formula  space group  system  functional  remark  result
In7Zn10Ge7BN24  No. 4  -  ML-HSE06 hybrid DFT  -  predicted energy band gap 2.2 eV
Al3Sc(111)/YAlO3(010) (orthorhombic perovskite structure) interface  -  -  ML-r2SCAN+rVV10 with HSE06 band edges  -  n-type SBH 3.4 eV
ordered Li2CuSi1.5Sn1.5S6  No. 152  -  ML-r2SCANh  -  enthalpy of formation -0.9 eV per atom
a-Ge0.68Ca0.23Nb0.09Ox  -  -  ML-r2SCAN+rVV10  a learned potential made the glass  E 64 GPa
ordered Sr3In7.5Ga2.5GeO20  No. 2  -  ML-r2SCAN meta-GGA  -  enthalpy of formation -2.1 eV per atom
Y2SiO  No. 15  -  ML-r2SCAN meta-GGA  -  predicted energy band gap 0.0 eV
Na2CdTiO4  I-4  (110) surface  ML-r2SCAN meta-GGA  -  specific surface energy 0.9 J m⁻²
CrGeTeO8  No. 20  antimony substitutional on tellurium, in the growth that favours it most  ML-r2SCAN with HSE06 band edges  further charges may be stable  defect formation energy E^f for a mid-gap Fermi level 1.4 eV